Within ML-r²SCAN, Nb1 O1 (space group No. 109) is found to have a Poisson's ratio σ of 0.268.
Bi2 Cr1 Zr4 (space group No. 140) was studied in ML-r²SCAN, where its transport spin polarization Pt equals 13 %.